amorphous Sn12Pb9Se46Te33 / ML-r²SCAN (remark: a learned potential made the glass) / εs 23.8
a-(B2O3)0.527(TiO2)0.473 / ML-r²SCAN (remark: a learned potential made the glass) / εs 7.8
amorphous Si88Fe12 oxide / ML-r²SCAN (remark: a learned potential made the glass) / εs 4.19
a-Si0.75Mg0.25O0.447N0.868 / ML-r²SCAN (remark: a learned potential made the glass) / εs 8.7
amorphous B41Si32Mg27 oxide / ML-r²SCAN (remark: a learned potential made the glass) / εs 5.25
a-(Al2O3)0.816(B2O3)0.126(SiO2)0.058 / ML-r²SCAN (remark: a learned potential made the glass) / εs 7.7
amorphous Hf67Si20Zr13 oxide / ML-r²SCAN (remark: a learned potential made the glass) / εs 15.7
a-(In2O3)0.437(B2O3)0.151(MgO)0.286(TiO2)0.127 / ML-r²SCAN (remark: a learned potential made the glass) / εs 14.0
a-Si0.8Ta0.2O1.375N0.483 / ML-r²SCAN (remark: a learned potential made the glass) / εs 6.97
amorphous Sn52In26Zr22 oxide / ML-r²SCAN (remark: a learned potential made the glass) / εs 16.5
a-(SnO2)0.675(In2O3)0.291(Ga2O3)0.033 / ML-r²SCAN (remark: a learned potential made the glass) / εs 15.3
a-Bi0.7La0.17Al0.13O0.614N0.59 / ML-r²SCAN (remark: a learned potential made the glass) / εs 25.4
a-La0.78Y0.22O1.128N0.248 / ML-r²SCAN (remark: a learned potential made the glass) / εs 25.8
amorphous Sn50Ga27In23 oxide / ML-r²SCAN (remark: a learned potential made the glass) / εs 14.3
amorphous Si82Co18 oxide / ML-r²SCAN (remark: a learned potential made the glass) / εs 4.45
a-(In2O3)0.504(SiO2)0.496 / ML-r²SCAN (remark: a learned potential made the glass) / εs 11.7